- interface of InSb with MgTe, pseudomorphic on InP(001): ML-HSE06 with spin–orbit coupling (remark: this method failed a lab check) electron barrier from the first layer into the second 0.81 eV
- Ca2PO3N (P21/m): ML-r²SCAN predicted band gap 4.54 eV
- WCrAl (Imma): ML-r²SCAN bulk modulus 208 GPa
- Li2HgO2 (I4/mmm), substitutional F impurity at the O site: ML-r2SCAN with HSE06 band edges (remark: further charges may be stable) transition level above valence band (0/-1) 2.34 eV
- CaGaVOF6 (Ima2): ML-r²SCAN formation energy -3.28 eV/atom
- Mg5AlTe4 (I-42m): ML-r2SCAN+rVV10 formation energy -0.64 eV/atom
- Hg2Ge5As2P5(201) (P-421m): ML-RPBE adsorption energy of O by RPBE 0.13 eV
- interface of GaAs1−xSbx (x = 0.9375) with InP, pseudomorphic on InP(110): ML-HSE06 with spin–orbit coupling (remark: this method failed a lab check) electron barrier from the first layer into the second -0.37 eV